# Neural-network predictions for materials that may not exist (not first-principles results)

1. HoIn7Re2Mo6 (P1): ML-r²SCAN luminous transmittance of a 10 nm thick film 15 %